Formula	Theory	Remark	Result
interface of In₀.₂₅Al₀.₆₂₅Ga₀.₁₂₅Sb with In₀.₈₁₂₅Al₀.₁₈₇₅As₀.₆₈₇₅P₀.₃₁₂₅, strained to InP (001)	ML-HSE06 with spin–orbit coupling	this method failed a lab check	electron barrier from the first layer into the second layer -0.63 eV
germanium-silicon-selenium-sulfur glass (22 at.% Ge, 16 at.% Si, 17 at.% Se and 45 at.% S)	ML-r2SCAN+D3	a learned potential made the glass	formation energy -0.38 eV/atom